Estimates, from a fitted model

For each compound: ML-estimated heat of formation [eV/at.]; ML-estimated volume per atom [Å³]; ML-estimated highest Raman-active frequency [cm⁻¹]; ML-estimated Debye characteristic temperature [K]; ML-estimated incompressibility [GPa]
Nb$_2$Si$_2$O (Cmc2$_1$): -1.23 14.10 584 502 186
Mn$_7$GeO$_{12}$: -2.03 10.29 693 527 174
FeYb$_2$O$_4$: -3.05 13.06 633 369 142
samarium nickel fluoride (SmNi2F7): -3.02 12.24 567 391 84
BaErI$_2$Br$_3$: -2.11 36.2 185 133 19.5
VIrO$_4$: -1.66 10.57 832 481 241
HfEu: -0.03 31.9 114 157 33.7
Rb$_{1.5}$Cs$_{0.5}$MnF$_5$: -3.01 18.46 590 228 27.3
Ir2Ga2O7 (Fd-3m): -1.44 10.31 748 454 246
ErCd$_2$: -0.37 23.5 149 217 64
Nb$_{0.7}$Co$_{0.3}$: -0.12 15.72 300 350 205
Co$_2$GaF$_9$ (P$\bar{3}$m1): -2.39 12.10 648 376 31.9
CaH4O2F2: -2.07 9.33 2958 410 38.2
YbRh: -0.73 18.66 160 208 117
V$_2$GeO$_6$: -2.32 9.91 841 629 199
MoCl4: -1.02 23.9 446 186 17.3